A machine-learned model estimated all of the following values to approximate the stated functional; they are not calculations or measurements. Some random noise has been added.

Method: ML-predicted HSE06; property: pairing energy (isolated defects minus complex) for neutral defects; structure: Bi on Sc's site next to Sn on Sc's site in cubic Sc2O3 (Ia-3); value: 1.1 eV.
When B on Al's site next to O on As's site in zinc-blende AlAs (F-43m) is treated with ML-predicted HSE06, the binding energy (positive if they attract) (between neutral defects) is about 0.8 eV.
Note that the ML-predicted r²SCAN segregation energy (dopant energy at the best interface site minus that inside the semiconductor) for RhSn on Si(111) with a substitutional N atom at the interface (remark: an idealized interface) is -2.1 eV.
What does ML-predicted r²SCAN give for the segregation energy (negative when the best interface site is more stable than a site inside the semiconductor) of Mn at an interstitial site at the plane of contact between Ti3Cu4 and SiGe(001) (remark: an idealized interface)? -2.52 eV.
